crystal  space group  functional  valence spin splitting [meV]
Ag2Pt(NO2)4  P21/c  ML-r²SCAN+SOC  0.00
MgAlGaS4  I-4  ML-r²SCAN+SOC  0.90
K2Ca3Hg8TeO15  P1  ML-r²SCAN+SOC  11.83
Cs4SeS  P4/mmm  ML-r²SCAN+SOC  0.00
NaNbTeO6  R3  ML-r²SCAN+SOC  4.74
HgGaF5  C2/c  ML-r²SCAN+SOC  0.00
POCl  P21/m  ML-r²SCAN+SOC  0.00
CaScCuTeS2  Cmcm  ML-r²SCAN+SOC  0.00
Na6AsPI4F12  C2/m  ML-r²SCAN+SOC  0.00
C6H8Sb2O2S  P-1  ML-r²SCAN+SOC  0.00
BaY2F8 (BYF)  C2/m  ML-r²SCAN+SOC  0.00
KBa3I7  Cmcm  ML-r²SCAN+SOC  0.00